## Mg2ScO4 (No. 227)
ML-DFT-r2SCAN results
bulk modulus: 142 GPa

## Ba2Zn5Ge3 (No. 72)
ML-DFT-r2SCAN results
shear modulus: 36.5 GPa